Estimates for ideal, clean interfaces

Crystal; Method; Remark; Ideal work of separation [J m⁻²]
HoNiSb(110) on top of GdGaO3(001); surrogate r2SCAN+rVV10; -; 1.6
MgCu2(111) on top of BaF2(111); surrogate r2SCAN+rVV10; this method failed a lab check: work of separation; 0.7
PaOBr3(10-1) on top of La2O2S(01-11); surrogate r2SCAN+rVV10; -; 0.4
P-3m1 Ag2F(10-10) on C2/c SrGa4O7(100); surrogate r2SCAN+rVV10; this method failed a lab check: work of separation; 1.4
Na(100) on top of LiGa(110); surrogate r2SCAN+rVV10; -; 0.8
TbTe(100) on top of LaS(100); surrogate r2SCAN+rVV10; -; 1.2
Fd-3m YNi2(110) on P41212 SiO2(001); surrogate r2SCAN+rVV10; this method failed a lab check: work of separation; 2.6
IrGe(101) on top of Co2FeAl(111); surrogate r2SCAN+rVV10; -; 3.8
Ni3P(100) on top of BaAgP(10-10); surrogate r2SCAN+rVV10; this method failed a lab check: work of separation; 2.1
Fe(110) on top of orthorhombic BaTiO3(100); surrogate r2SCAN+rVV10; this method failed a lab check: work of separation; 2
NbTe2(10-1) on top of Ni2Ge(100); surrogate r2SCAN+rVV10; -; 1.1
Ba2Nb5O9(001) on top of NbIr(101); surrogate r2SCAN+rVV10; -; 2.3
CoSn2(110) on top of NiCl2(0001); surrogate r2SCAN+rVV10; this method failed a lab check: work of separation; 0.3
perovskite CaSnO3(100) on top of TlBr(110); surrogate r2SCAN+rVV10; -; 0.9
P4/mmm CoPt(001) on P63mc BeO(10-10); surrogate r2SCAN+rVV10; this method failed a lab check: work of separation; 1.3
ZnSiAs2(110) on top of NiF2(100); surrogate r2SCAN+rVV10; -; 0.3
V3B2(201) on top of HgF2(100); surrogate r2SCAN+rVV10; this method failed a lab check: work of separation; 4.1
KHoS2(10-11) on top of YF3(111); surrogate r2SCAN+rVV10; -; 0.9
AlGaN2(100) [wurtzite (11-20)] on top of MgPdF6(01-12); surrogate r2SCAN+rVV10; -; 2.2
Fm-3m LaTe(100) on Fm-3m Au(100); surrogate r2SCAN+rVV10; -; 1.9
interface between Mg(0001) and IrO2(101) (rutile type); surrogate r2SCAN+rVV10; this method has passed no lab check, and failed one on pairs that react; 4
MgAu(100) on top of Lu2O3(100); surrogate r2SCAN+rVV10; this method failed a lab check: work of separation; 1.3
Gd2Sn2O7(110) on top of GaP(110); surrogate r2SCAN+rVV10; -; 0.9
Li3P(0001) on top of Cs2PbCl6(111); surrogate r2SCAN+rVV10; -; 1.3